Estimated by a model fitted to DFT

Compound & Functional & Remark & Ideal work of separation (W$_{sep}$) [J/m^2] \\
\hline
AlPO$_{4}$ (0001) grown on GaAsO$_{4}$ (0001) & surrogate r2SCAN+rVV10 & - & 2.27 \\
Fm-3m Au(100) on C2/m HgCdO2(010) & surrogate r2SCAN+rVV10 & this method failed a lab check: work of separation & 1.08 \\
Hf (10$\bar{1}$0) grown on Mn$_{2}$Au (001) & surrogate r2SCAN+rVV10 & - & 3.69 \\
Ti$_{3}$InN (111) grown on ScGe (001) & surrogate r2SCAN+rVV10 & - & 2.58 \\
CuTe (001) grown on KMgF$_{3}$ (100) & surrogate r2SCAN+rVV10 & this method failed a lab check: work of separation & 0.22 \\
In (001) grown on ScB$_{12}$ (100) & surrogate r2SCAN+rVV10 & - & 1.88 \\
HfTe$_{5}$ (010) grown on NaYS$_{2}$ (10$\bar{1}$1) & surrogate r2SCAN+rVV10 & this method failed a lab check: work of separation & 0.31 \\
Au (111) grown on LaRh (001) & surrogate r2SCAN+rVV10 & - & 2.58 \\
Ti$_{2}$O (10$\bar{1}$0) grown on Sn$_{2}$S$_{3}$ (001) & surrogate r2SCAN+rVV10 & this method failed a lab check: work of separation & 3.64 \\
Li (100) grown on TiO$_{2}$ (110) [P4$_{2}$/mnm] & surrogate r2SCAN+rVV10 & this method failed a lab check: work of separation & 2.16 \\
Pnma Cr3C2(100) on P-6m2 WC(10-10) & surrogate r2SCAN+rVV10 & - & 5.35 \\
monoclinic MoO$_{2}$ (010) grown on ScAl$_{3}$ (100) & surrogate r2SCAN+rVV10 & - & 2.57 \\
IrGe$_{4}$ (0001) grown on cubic GaN (100) & surrogate r2SCAN+rVV10 & this method failed a lab check: work of separation & 3.21 \\
Th (100) grown on ThNi$_{2}$ (0001) & surrogate r2SCAN+rVV10 & - & 3.89 \\
LaCu$_{2}$ (10$\bar{1}$1) grown on MnPd (110) & surrogate r2SCAN+rVV10 & - & 2.58 \\
Pm-3m YbIn(100) on P-62m Pd2Ge(11-21) & surrogate r2SCAN+rVV10 & - & 2.57 \\